Machine-learning estimates, not calculations

LaCuO3 (11-20) on an AlSb (110) substrate by ML-predicted r2SCAN+rVV10 (remark: this method failed a lab check: work of separation) => work of separation per unit area 2.16 J/m2
LaOF (001) on a Co3O4 (100) substrate by ML-predicted r2SCAN+rVV10 => work of separation per unit area 1.86 J/m2